All values below are estimates from a machine-learned model of what the named method would give, not calculations or measurements. Some random noise has been added.

We consider a single In4V defect in germanium after capturing interstitial Ti (remark: all defects neutral), for which the ML-predicted HSE06 stepwise interstitial binding energy is 1.77 eV.
Here the interstitial trapping energy for Ge (Fd-3m) containing the Nb_i defect attached to the vacancy-dopant cluster Sb2V (remark: all defects neutral) is given by ML-predicted HSE06 as about 2.2 eV.
For a complex of the Co interstitial and Cr at a site normally held by Ga at nearest-neighbour separation in GaAs, the binding energy (neutral pair relative to its separate neutral parts, positive if bound) expected from ML-predicted HSE06 is 1.5 eV.
We report the ML-predicted r2SCAN interface segregation energy (referenced to the dopant inside the semiconductor, negative if the best interface site attracts it) for one Zr atom in an interstitial position sitting between the TiCu film and the Si(001) surface (remark: an idealized interface) as -3.29 eV.
Modelling a defect pair in Cu2O (Pn-3m) with the Te_O substitutional defect next to Cl at a site normally held by O (remark: all defects neutral) with ML-predicted HSE06, one finds that the pair binding energy is 0.37 eV.
For the VGe2 (CrSi2 type)/Ge(110) heterointerface hosting Te at a site normally held by Ge (remark: an idealized interface), the segregation energy (minimum dopant energy over interface sites minus its energy within the semiconductor) expected from ML-predicted r2SCAN is -2.7 eV.
Checked the ML-predicted HSE06 pairing energy (isolated neutral defects minus neutral pair, positive if bound) for the 1NN complex of the H_Ge substitutional defect with the Li-on-Ge substitution in SiGe, ordered as zinc blende (the real alloy is random) and got 1.7 eV.
The table lists the ML-predicted HSE06 interstitial trapping energy (energy before capture minus energy after, neutral charge states throughout) for the defect in germanium made by adding a single Pt interstitial to the vacancy-centred S2V cluster as about 2.50 eV.
Property: segregation energy (energy change on moving the dopant from inside the semiconductor to its most stable interface site); system: one Pt atom in an interstitial position at the interface that Si(110) forms with ZrH (relaxed from COD 1540981) (remark: an idealized interface); ML-predicted r2SCAN value: -2.53 eV.
As for an interstitial Au atom at the interface that Si(001) forms with ZrOs (remark: an idealized interface), the segregation energy per atom (most stable interface position minus a position inside the semiconductor) with ML-predicted r2SCAN comes out at about -2.11 eV.
At the ML-predicted r2SCAN level, the best-site segregation energy for one Zr atom in an interstitial position at the interface of ScPd2Ga on Si(001) (remark: an idealized interface) is -2.10 eV.
Modelling the interface between Pt(001) and delafossite-type PdCoO2(01-12) containing Al impurities at 5.8e14 cm⁻² (remark: not checked against measurements) with ML-predicted r2SCAN, one finds that the relaxed work of separation is about 2.1 J/m².
